orthorhombic RuGa2(001) on top of cubic GaAs(111)B by ML-r2SCAN+rVV10 with HSE06 band edges → hole barrier from RuGa2 into GaAs 0.5 eV
orthorhombic V2MoO8(010) on top of rhombohedral Sb2TeSe2(0001) by ML-r2SCAN+rVV10 with HSE06 band edges → hole barrier from V2MoO8 into Sb2TeSe2 -2.0 eV
orthorhombic Bi2TeO5(100) on top of monoclinic Te2O5(100) by ML-r2SCAN+rVV10 with HSE06 band edges → hole barrier from Bi2TeO5 into Te2O5 1.5 eV
Pnma CaZrO3(001) on P63/mmc MoTe2(0001) by ML-r2SCAN+rVV10 with HSE06 band edges → hole barrier from CaZrO3 into MoTe2 -2.0 eV
NaCl-type KI(100) on top of cubic TbNiSb(110), coincidence cell 3 by ML-r2SCAN+rVV10 with HSE06 band edges (remark: 4f levels left out) → hole barrier from KI into TbNiSb -3.7 eV
R-3m KPrS2(0001) on Fd-3m Si(100), fit 2 by ML-r2SCAN+rVV10 with HSE06 band edges (remark: 4f levels left out) → hole barrier from KPrS2 into Si -0.2 eV
rutile-type CoF2(100) on top of cubic SiGe(110) by ML-r2SCAN+rVV10 with HSE06 band edges → hole barrier from CoF2 into SiGe -2.9 eV
B3 BeTe(110) on top of orthorhombic BiInO3(100) by ML-r2SCAN+rVV10 with HSE06 band edges → hole barrier from BeTe into BiInO3 2.2 eV
tetragonal SnO2(101) on top of rhombohedral CaPdF6(01-12) by ML-r2SCAN+rVV10 with HSE06 band edges → hole barrier from SnO2 into CaPdF6 1.6 eV
cubic LiCl(100) on top of γ-Mg2GeO4(110) by ML-r2SCAN+rVV10 with HSE06 band edges → hole barrier from LiCl into Mg2GeO4 0.2 eV
Fm-3m SrO(100) on P42/ncm AuI(001) by ML-r2SCAN+rVV10 with HSE06 band edges → hole barrier from SrO into AuI -0.2 eV
cubic Xe(100) on top of cubic antiperovskite Na3OCl(100) by ML-r2SCAN+rVV10 with HSE06 band edges → hole barrier from Xe into Na3OCl -3.2 eV
I41/amd Mg2NF(001) on I-42d CuInSe2(110) by ML-r2SCAN+rVV10 with HSE06 band edges → hole barrier from Mg2NF into CuInSe2 -1.0 eV
hexagonal Si3N4(10-10) on top of half-Heusler TmNiSb(100) by ML-r2SCAN+rVV10 with HSE06 band edges (remark: 4f levels left out) → hole barrier from Si3N4 into TmNiSb -2.5 eV
orthorhombic Rh2S3(100) on top of rhombohedral Bi2Se3(0001) by ML-r2SCAN+rVV10 with HSE06 band edges → hole barrier from Rh2S3 into Bi2Se3 0.5 eV
Fm-3m SrF2(111) on P63/mmc MoSe2(0001), fit 2 by ML-r2SCAN+rVV10 with HSE06 band edges → hole barrier from SrF2 into MoSe2 -4.1 eV